This document contains no calculations or measurements, only machine-learned estimates of what each named method would give. Some random noise has been added.

The value we adopt for the ML-r2SCAN+rVV10 work of adhesion (energy per area to part the interface into relaxed surfaces, leaving the impurity where the energy is lower) of Ba(110)/calcium hexaboride-structured LaB6(111) with F at an areal density of 4.0 nm^-2 between film and substrate (remark: this method has passed no lab check, and failed one on pairs that react) is about 1.1 J m⁻².
The ML-r2SCAN number for the relaxed adhesion energy (work per area to split the interface, minimized over which surface keeps the impurity) of a film of Zn(0001) on orthorhombic perovskite-structured LaScO3(100) with O impurities at 7.3e14 cm⁻² at the interface (remark: not checked against measurements) is 1.5 J m⁻².
With the ML-r2SCAN functional, the relaxed work of separation for Al(111) bonded to calcium hexaboride-structured LaB6(111) with 1.1e15 F atoms per square centimetre in between (remark: not checked against measurements) works out to about 0.3 J m⁻².
ML-r2SCAN predicts the work of separation (relaxed, with the impurity staying on whichever surface gives the lower energy) for the Ag(001)/molybdenum disilicide-structured WSi2(001) boundary decorated with 11.9 atoms of Cl per square nanometre (remark: not checked against measurements) to be about 0.7 J m⁻².
Density functional theory with ML-r2SCAN puts the work of separation after relaxation for a layer of Au(111) on a substrate of C40-structured VSi2(0001) with H at a dose of 1.9e14 cm^-2 sandwiched between them (remark: not checked against measurements) at 2.1 J m⁻².
